Calculated results with some random noise added

At the approximate HSE06 level, La at a site normally held by Hf directly beside an extra Cu atom between lattice sites in monoclinic HfO2 (space group P21/c) shows a ε(+1/0) above the valence band maximum of 2.58 eV.